Approximate values from a learned model.

V10Ta6C [P-31m] by ML-r²SCAN → plasma frequency ω<sub>p</sub> 2.81 eV
(211) Ta<sub>2</sub>La<sub>3</sub>N<sub>5</sub>O<sub>2</sub> surface [I4/mmm], from the bulk band edges by ML-HSE06 → valence band maximum below the vacuum level 4.00 eV
interface of In<sub>0.3125</sub>Al<sub>0.6875</sub>N with In<sub>0.25</sub>Ga<sub>0.75</sub>N on GaN(10−10) by ML-HSE06 + SOC (remark: this method failed a lab check) → hole barrier from In<sub>0.3125</sub>Al<sub>0.6875</sub>N into In<sub>0.25</sub>Ga<sub>0.75</sub>N -0.30 eV
NbV3Co4Ru4 [Pnma] by ML-r²SCAN → bulk modulus 246 GPa